Properties predicted by machine learning for possibly hypothetical materials:

crystal & space group & functional & hole effective mass [mₑ] \\
\hline
trigonal Cd2CaBr6 & P-31m, No. 162 & ML-r²SCAN+U+rVV10 & 2.3 \\
Ho(Ge2O4)F·4H2O & C2/c & ML-r²SCAN+rVV10 & 8 \\
monoclinic K3Mg(NO3)F4 & P21, No. 4 & ML-r2SCAN & 17 \\
LiHoS2 & Fd-3m & ML-r²SCAN+rVV10 & 1.0 \\
tetragonal BiZnAlSe4 & P4/nnc, No. 126 & ML-r²SCAN+rVV10 & 0.8 \\
Na3LiCd2I8 & P212121 & ML-r²SCAN+rVV10 & 2.5 \\
CdSeO4 & Pmn21 & ML-r2SCAN & 3 \\
TaBr5 & P-1 & ML-r²SCAN+rVV10 & 3 \\
K3TlCl4 & I4/mmm & ML-r²SCAN+rVV10 & 0.6 \\
orthorhombic ordered Ba0.5Sr0.5Si2O5 & I222, No. 23 & ML-r2SCAN & 8 \\
triclinic Rb7InTe4 & P1, No. 1 & ML-r²SCAN+rVV10 & 10 \\
monoclinic CsIn7Pd7RuF40 & C2, No. 5 & ML-r2SCAN & 28 \\
monoclinic Ba5Cr3O13 & P21, No. 4 & ML-r²SCAN+U & 25 \\
rhombohedral LuAgO2 & R-3m, No. 166 & ML-r2SCAN & 1.4 \\
Rb2CdIn2O8·2H2O & P-1 & ML-r2SCAN & 8 \\
trigonal LiGaBPdF9 & P-31c, No. 163 & ML-r2SCAN & 26 \\
Sr3SeGe2O9 & C2/m & ML-r²SCAN+U & 1.6 \\
monoclinic Sr3ZnSi2 & P21/c, No. 14 & ML-r2SCAN & 1.6 \\
CsTa(AsO4)2 & C2/m & ML-r2SCAN & 6 \\
triclinic C17H15N7O & P-1, No. 2 & ML-r²SCAN+rVV10 & 9 \\
monoclinic Rb2Zn2Se3 & C2/m, No. 12 & ML-r2SCAN & 1.0 \\
rhombohedral Mg5AlAg5Se3S6 & R-3m, No. 166 & ML-r²SCAN+rVV10 & 0.8 \\
C4H2N5NaO & P1 & ML-r²SCAN+rVV10 & 10 \\
monoclinic SrZnBe2F8 & Cm, No. 8 & ML-r2SCAN & 12 \\
Y7RhV8O32 & I-4 & ML-r2SCAN & 15 \\
C9H13NO3 & P-1 & ML-r²SCAN+rVV10 & 9 \\
RaCaV2O7 & Pnma & ML-r2SCAN & 6 \\
monoclinic Al4Zn3In2BN9 & Cc, No. 9 & ML-r2SCAN & 1.6 \\
GdInOSe2 & P4/nmm & ML-r2SCAN & 0.9 \\
monoclinic MgIrF5 & C2/c, No. 15 & ML-r2SCAN & 4 \\
LiAlGeO4 & P4122 & ML-r²SCAN+rVV10 & 3 \\
trigonal ordered Sr0.5Ca1.5GdBiO6 & P-3, No. 147 & ML-r2SCAN & 4 \\